Calculated results with some random noise added

With approximate hybrid DFT (HSE06), we obtain for a Si substitutional on Al complexed with a vacancy on the Al sublattice in alpha-aluminum(III) oxide (No. 167) (remark: Si_Al–v_Al(+3) can rearrange into a lower defect; the host may rearrange around Si_Al–v_Al(+3); Si_Al–v_Al(+2) can rearrange into a lower defect; the host may rearrange around Si_Al–v_Al(+2); Si_Al–v_Al can rearrange into a lower defect) a triple donor level (+3/+2) above Ev of 0.4 eV.
Calculations on a Sr substitutional on Hf complexed with interstitial Li in monoclinic hafnium(IV) oxide (No. 14) with approximate hybrid DFT (HSE06) (remark: the host may rearrange around Sr_Hf–Li_i(+1); the host may rearrange around Sr_Hf(0)) yield an Eb (isolated defects minus complex) for (Sr_Hf–Li_i) (q = +1) from Sr_Hf (q = 0) + Li_i (q = +1) of 0.94 eV.
Calculations on Ta on Zr's site next to a vacancy of Zr in monoclinic ZrO2 (P21/c) with approximate hybrid DFT (HSE06) (remark: the host may rearrange around Ta_Zr–v_Zr(+1); the host may rearrange around Ta_Zr–v_Zr(0)) yield a donor level (+1/0) above Ev of 1.43 eV.
Calculations on Mg interstitial migration in rutile titanium(IV) oxide (No. 136) (doubly positive) with approximate DFT (r2SCAN) yield a migration barrier along [0 0 1] of 0.15 eV.
Calculations on an O substitutional on As complexed with an O substitutional on As in zincblende aluminium arsenide (No. 216) with approximate hybrid DFT (HSE06) (remark: the host may rearrange around O_As–O_As(0)) yield a transition level (+2/0) below Ec of 1.57 eV.
With approximate hybrid DFT (HSE06), we obtain for diffusion of the Be_Ga-V_Ga complex in zincblende gallium monoarsenide (No. 216) (net charge -4) (remark: The guest and the vacancy have formal charges of one sign, so they may repel, and be kept together only by the definition) an E_mig for 3D diffusion of 1.91 eV.
Calculations on Sc on Ga's site next to a vacancy of N in wurtzite GaN (P63mc) with approximate hybrid DFT (HSE06) yield an Eb (isolated defects minus complex) for (Sc_Ga–V_N) (q = +3) from Sc_Ga (q = 0) + V_N (q = +3) of 0.23 eV.
Calculations on an As substitutional on Si complexed with a vacancy on the O sublattice in low quartz (silicon(IV) oxide) with approximate hybrid DFT (HSE06) yield an Eb (isolated defects minus complex) for (As_Si–V_O) (q = 0) from As_Si (q = 0) + V_O (q = 0) of 2.72 eV.
Calculations on a Ca substitutional on Al complexed with a Ca substitutional on Al in wurtzite aluminium nitride with approximate hybrid DFT (HSE06) yield an Eb (isolated defects minus complex) for (Ca_Al–Ca_Al) (q = +2) from Ca_Al (q = +1) + Ca_Al (q = +1) of -0.26 eV.
With approximate hybrid DFT (HSE06), we obtain for an Al substitutional on Si complexed with a P substitutional on C in 4H-carborundum an Eb (isolated defects minus complex) for (Al_Si–P_C) (q = 0) from Al_Si (q = -1) + P_C (q = +1) of 0.42 eV.
Calculations on Al on Hf's site next to Ga on Hf's site in HfZrO4 (Pc) (an ordered alloy) with approximate hybrid DFT (HSE06) yield an Eb (isolated defects minus complex) for Fermi level in the middle of the gap of -0.36 eV.
With approximate hybrid DFT (HSE06), we obtain for Ga on Si's site next to Ga on Si's site in diamond cubic Si (Fd-3m) a double acceptor level (-1/-2) above Ev of 0.62 eV.
With approximate hybrid DFT (HSE06), we obtain for C on O's site next to S on O's site in beta-Ga2O3 (C2/m) (remark: at or just beyond a band edge in HSE06) a transition level (0/-2) above Ev of 4.35 eV.
With approximate hybrid DFT (HSE06), we obtain for diffusion of the Te_C-V_C complex in diamond-cubic carbon (No. 227) (net charge 0) (remark: r2SCAN's barrier changed by -0.51 eV from the smaller supercell to the larger, so it may not be converged in the cell's size) an E_mig for 3D diffusion of 11.44 eV.
Calculations on Al interstitial migration in bulk 2H-moly disulfide (No. 194) (singly positive) with approximate DFT (r2SCAN) yield a migration barrier in the (0 0 1) plane of 1.16 eV.
Calculations on a Cl substitutional on O complexed with a S substitutional on O in wurtzite zinc monoxide (No. 186) with approximate hybrid DFT (HSE06) yield an Eb (isolated defects minus complex) for neutral pair from neutral constituents of -0.31 eV.
Calculations on an Al substitutional on Ge complexed with interstitial H in alpha-quartz germanium(IV) oxide (No. 152) with approximate hybrid DFT (HSE06) (remark: the host may rearrange around Al_Ge–H_i(-2); at or just beyond a band edge in HSE06) yield a transition level (0/-2) above Ev of 5.67 eV.
With approximate hybrid DFT (HSE06), we obtain for a Si substitutional on In complexed with the O self-interstitial in c-diindium trioxide a transition level (+1/-1) below Ec of 0.42 eV.
Calculations on Co interstitial migration in garnet Y3Al5O12 (No. 230) (triply positive, unpaired electrons: 4) with approximate DFT (r2SCAN) yield an E_mig for 3D diffusion of 1.54 eV.
With approximate hybrid DFT (HSE06), we obtain for a P substitutional on Ge complexed with a P substitutional on Ge in zincblende SiGe (an ordered alloy) (remark: P_Ge–P_Ge can rearrange into a lower defect) an Eb (isolated defects minus complex) for (P_Ge–P_Ge) (q = +2) from P_Ge (q = +1) + P_Ge (q = +1) of -0.19 eV.